# Approximate values from a learned model for known or invented materials (not simulated directly)

caesium hydrogen sulfate (P2_1/c)
functional: ML-hybrid DFT (HSE06)
index of refraction: 1.499

BaSrAl4Se4O4 (Cccm)
functional: ML-hybrid DFT (HSE06)
index of refraction: 1.96

ZnSe2O5 (C2/c)
functional: ML-hybrid DFT (HSE06)
index of refraction: 1.89

zinc phosphorus trisulfide (C2/m)
functional: ML-HSEsol, of the electrons alone, at long wavelengths
index of refraction: 2.42